Please note that all values here are machine-learned estimates of the indicated method's results, not actual calculations or measurements. Some random noise has been added.

The predicted minimum segregation energy (interface minus semiconductor interior, at the most favourable site) for the Sc interstitial at the interface that germanium (110) forms with Ir2Si (Co2Si type) (remark: an idealized interface), using ML-predicted r2SCAN meta-GGA, is -3.19 eV.
Checked the ML-predicted r²SCAN+rVV10 relaxed work of separation for CuPd (110) on dimolybdenum nitride (001) with F at 9.7 atoms per nm² between them (remark: this method has passed no lab check, and failed one on pairs that react) and got about 0.96 J/m^2.
We report the ML-predicted HSE06 hybrid DFT binding energy of the complex (neutral defects, positive = bound) for a silver interstitial defect neighboring a bismuth dopant on a silicon site in zinc-blende SiGe (F4̄3m, an ordered alloy) as 0.2 eV.
If ML-predicted HSE06 hybrid DFT is used for Ni on Ti's site next to interstitial Fe in rutile TiO2 (P42/mnm), the resulting pairing energy for neutral pair from neutral constituents (energy released on pairing) is about 3.1 eV.
According to ML-predicted HSE06 hybrid DFT, the binding energy of the added interstitial for an extra B atom between lattice sites trapped by the vacancy-centred B3V cluster in Si (remark: all defects neutral) equals about 4.9 eV.
Entry for the (P$_{C}$ + Cu$_{i}$) complex in 3C-silicon carbide (F$\bar{4}$3m, #216): ML-predicted HSE06 hybrid DFT pairing energy for neutral pair from neutral constituents (energy cost of separating the pair) = 0.80 eV.
For the interface between potassium (110) and magnesium oxide (110) containing an amount of F equivalent to 2.00 ML (remark: this method failed a lab check: a work of adhesion's change between two substrates), ML-predicted r²SCAN+rVV10 gives the relaxed adhesion energy (work per area to split the interface, minimized over which surface keeps the impurity) as about 1.3 J/m^2.
Checked the ML-predicted r2SCAN meta-GGA relaxed separation energy per unit area for the ruthenium aluminide (110)/WC-terminated ditungsten carbide (110) stack with an amount of Ti equivalent to 0.75 ML between the layers (remark: not checked against measurements) and got 4.2 J/m^2.
The relaxed work of separation for an interface holding 1.0e15 atoms/cm² of Ti between chromium (110) and Zr-terminated strontium zirconate (101) (remark: not checked against measurements), according to ML-predicted r2SCAN meta-GGA, is 2.02 J/m^2.
For Ti2Pd on SiGe (001) with a single Al atom replacing Si at the interface (remark: an idealized interface), ML-predicted r2SCAN meta-GGA gives the interfacial segregation energy (energy at the preferred interface site, taking the semiconductor interior as zero) as -0.7 eV.
The predicted relaxed separation energy per unit area for a layer of niobium (110) on a substrate of lithium fluoride (110) with 6.0 H atoms per square nanometre sandwiched between them (remark: not checked against measurements), using ML-predicted r2SCAN meta-GGA, is 0.3 J/m^2.
For ruthenium dioxide (100) covered first with B at 1 monolayer coverage and then with palladium (111) (remark: not checked against measurements), the relaxed separation work (lower of the values for leaving the impurity on the film or on the substrate) expected from ML-predicted r2SCAN meta-GGA is 2.5 J/m^2.
Our ML-predicted r²SCAN+rVV10 estimate of the relaxed work of separation (impurity left on the energetically preferred surface) for an interface holding 1.2e15 Cl atoms per square centimetre between palladium (111) and osmium dioxide (110) (remark: this method has passed no lab check, and failed one on pairs that react) is 1.9 J/m^2.
We report the ML-predicted r²SCAN+rVV10 separation energy per unit area (after relaxation, impurity kept on the side that minimizes the energy) for cobalt (0001) on magnesium tungstate (010) with 4.4e14 atoms/cm² of F between them (remark: this method failed a lab check: a work of adhesion's change between two substrates) as about 0.58 J/m^2.
The interface segregation energy (lowest-energy interface site minus semiconductor bulk site) obtained with ML-predicted r2SCAN meta-GGA for an interface between antimony and silicon (111) containing interstitial W (remark: an idealized interface) is about -0.97 eV.
According to ML-predicted r2SCAN meta-GGA, the work of separation (relaxed separated slabs minus the joined interface, per unit area, with the impurity on its preferred side) for a film of gold (001) on scandium diboride (10-11) with O at an areal density of 4.3 nm^-2 at the interface (remark: not checked against measurements) equals about 1.22 J/m^2.
Within ML-predicted HSE06 hybrid DFT, the binding energy E$_{b}$ for neutral pair from neutral constituents (energy cost of separating the pair) for a vacancy of O next to Se on O's site in hexagonal La2O3 (P-3m1) comes to 0.6 eV.
